SrGdS in P21/c by ML-DFT-r2SCAN -> energy of the lowest non-ferromagnetic order relative to the ferromagnetic state -12 meV per magnetic atom
K21Ga3Ge9Ir7 in P21/m by ML-DFT-r2SCAN -> C13 13 GPa
Zr4In2HfN in P-3m1 by ML-DFT-r2SCAN -> rms electron group velocity at E_F 3.31 ×10⁵ m/s
LaV2O6(IO3) in Pbcm, Mo_V defect by ML-DD-RSH-CAM (remark: further charges may be stable) -> donor ionization energy (+1/0) 1.46 eV